Approximate values from a learned model (not first-principles results).

Formula & Symmetry & Method & Result \\
\hline
K3Ag2Br7 & No. 139 & ML-r²SCAN+rVV10 & plasma frequency along the direction where it is highest 2.96 eV \\
Ti3Ni4Sb2P2 & I-42m & ML-DFT-r2SCAN & polaronic binding energy of a hole 7.9 meV \\
V3SiGeW3C4 & P63/mmc & ML-DFT-r2SCAN & Im ε_inter at ħω = 0.75 eV 56 \\
Ba2PdIrO6 & No. 87 & ML-DFT-r2SCAN & E(next same-spin CB) − E(lowest CB) 0.08 eV \\
Nb2V2C3 & No. 12 & ML-DFT-r2SCAN & Im ε_inter at ħω = 0.75 eV 40.4 \\
C2/c GdNbO4(110) on I4/mmm Ca4As2O(001) & - & ML-r²SCAN+rVV10 & shortest nearest-neighbour distance across the interface 2.30 Å \\
Rb2OsF7 & No. 2 & ML-DFT-r2SCAN & min(E_non-FM) − EFM -1 meV per magnetic atom \\
Ba2CrO4Cl & No. 57 & ML-r²SCAN+U & predicted volume deformation potential of the minimum direct band gap 0.06 eV \\
V4Zn & No. 12 & ML-DFT-r2SCAN & cohesive energy of the solid 4.04 eV/atom \\
W7Ge3 & No. 123 & ML-DFT-r2SCAN & atomic volume 15.4 Å3/atom \\
Zr6RhPt & R-3 & ML-DFT-r2SCAN & Im ε_inter at ħω = 5 eV 9.6 \\
Mg5NiAg4 & No. 123 & ML-DFT-r2SCAN & absorption cross section per unit volume of a small sphere in water from 400 to 700 nm 14.8 μm²/μm³ \\